glassy (TiO2)0.802(Al2O3)0.198 by ML-r2SCAN with HSE06's shift (remark: a learned potential made the glass; this method failed a lab check) -> predicted Tauc gap 4.10 eV
ScAg4/AlN(10-10) Schottky junction by ML-r2SCAN with HSE06 band edges (remark: this method failed a lab check) -> electron barrier 2.42 eV
Sn3ZnCa2Te6 (No. 164) by ML-HSE06+D3 -> predicted band gap 0.39 eV
SrSnO3/SrTiO3 heterojunction, strained to KTa0.5Sb0.5O3 (001) by an ML model of a dielectric-dependent hybrid + spin-orbit coupling (remark: this method failed a lab check) -> electron barrier from the first layer into the second -0.14 eV